# Learned estimates of DFT results for materials that may not exist

compound & functional & unrelaxed work of separation [J/m²] \\
\hline
1L-WSi₂N₄/Au(111) & ML-r²SCAN+rVV10 & 0.49 \\
1L-h-BN/Ti₂CCl₂ & ML-r²SCAN+rVV10 & 0.26 \\
1L-BiOI/VTe₂ & ML-r²SCAN+rVV10 & 0.23 \\
1L-Bi₂Te₃/Ag(100) & ML-r²SCAN+rVV10 & 0.82 \\
1L-BiOI/Ag(100) & ML-r²SCAN+rVV10 & 0.50 \\
1L-PtTe₂/CuZn(110) & ML-r²SCAN+rVV10 & 0.96 \\
1L-ZrNCl/Sb(0001) & ML-r²SCAN+rVV10 & 0.20 \\
1L-h-BN/Ag(100) & ML-r²SCAN+rVV10 & 0.39 \\
monolayer HfS2 on VN(100) & ML-r²SCAN+rVV10 & 0.75 \\
monolayer SnO on W(110) & ML-r²SCAN+rVV10 & 1.87 \\
monolayer MoS2 on Pd(100) & ML-r²SCAN+rVV10 & 1.66 \\
1L-PbI₂/Mo(111) & ML-r²SCAN+rVV10 & 0.74 \\
monolayer BiOI on Ir(100) & ML-r²SCAN+rVV10 & 0.97 \\
1L-SnS/Ti(10-11) & ML-r²SCAN+rVV10 & 4.85 \\
1L-BiOCl/Ca₂N & ML-r²SCAN+rVV10 & 2.09 \\
1L-MoSe₂/TiS₂ & ML-r²SCAN+rVV10 & 0.31 \\
1L-α-In₂Se₃ (octahedral In down)/IrO₂(110) & ML-r²SCAN+rVV10 & 0.96 \\
1L-PtTe₂/ZrTe₂ & ML-r²SCAN+rVV10 & 0.26 \\
monolayer BiOI on Ti3C2Cl2 & ML-r²SCAN+rVV10 & 0.22 \\
1L-ZrS₂/Bi(0001) & ML-r²SCAN+rVV10 & 0.35 \\
1L-SnS/AuAl₂(111) & ML-r²SCAN+rVV10 & 1.16 \\
1L-SnSe/NbS₂ & ML-r²SCAN+rVV10 & 0.49 \\
1L-SnO/TaN(100) & ML-r²SCAN+rVV10 & 1.64 \\
1L-phosphorene/Td-MoTe₂ & ML-r²SCAN+rVV10 & 0.30 \\
1L-WSSe (S side down)/Ta(100) & ML-r²SCAN+rVV10 & 2.42 \\
1L-BiOBr/Cu(100) & ML-r²SCAN+rVV10 & 0.50 \\
1L-ZrSe₂/Ni(111) & ML-r²SCAN+rVV10 & 1.33 \\
monolayer SnS on Al(100) & ML-r²SCAN+rVV10 & 0.50 \\
1L-GaSe/Ta(110) & ML-r²SCAN+rVV10 & 4.20 \\
1L-MoSSe (S side down)/VN(100) & ML-r²SCAN+rVV10 & 0.72 \\
1L-ZrS₃/graphite & ML-r²SCAN+rVV10 & 0.32 \\